Machine-learning estimates, not calculations

Crystal  System  Method  Remark  Thermodynamic charge transition level (-2/-3) from the valence band [eV]
monoclinic HfO2  In in place of one Hf atom beside a B_Hf substitution  ML-HSE06  shallow levels aren't counted  5.44